Estimates, from a fitted model

Columns: ML-estimated band gap [eV]; ML-estimated high-frequency dielectric constant
KGe5O5N2H5, 3.68, 3.49
PAg(IO$_4$)$_2$, 3.13, 3.86
P63/mcm Ba5P3H, 1.20, 8.2
Ba$_2$Cu(SeO$_3$)$_3$, 2.84, 3.23
LaCoGa$_5$O$_{10}$, 3.05, 3.67
Sm$_{0.48}$Sr$_{0.52}$MnO$_3$, 1.18, 6.2
AgBi$_{0.8}$In$_{0.2}$P$_2$S$_6$, 1.72, 7.8
Ge$_{0.1}$Pb$_{0.9}$Se$_{0.92}$S$_{0.08}$, 0.29, 20.2
Sn0.03Ge0.97Se, 1.13, 14.6
CuTeInBr$_3$, 1.89, 4.84
Zr$_{0.78}$Ti$_{0.22}$S$_3$, 1.63, 7.2
KPN2, 5.48, 3.62
Sn$_{1.77}$Ge$_{0.23}$O$_4$ (P4$_2$/mnm, No. 136), 3.81, 3.98
AlAs0.4Sb0.6, 1.65, 9.4
Sc2Gd0.2Eu0.8O4Br, 2.64, 4.05
V$_7$Mn$_6$AgS$_{24}$, 0.86, 11.8